Actually the ML-estimated formation enthalpy of Cs2Pd3Cl8 is -1.25 eV/atom.
Under ambient conditions, O6SeYb2 has an ML-estimated formation energy of -2.82 eV/atom.
ML-estimated heat of formation of Ti2FeCo at 300 K: -0.42 eV/atom
The tabulated ML-estimated heat of formation of Br4NaP is -0.79 eV/atom.
trigonal GaH4NO8Se2 (P321) possesses an ML-estimated enthalpy of formation of -1.2 eV/atom.
Hi all, just a reminder that the ML-estimated enthalpy of formation of Co2InTi is -0.33 eV/atom.
Hint: tetragonal IOTb (P4/nmm) has an ML-estimated formation energy of -3.0 eV/atom.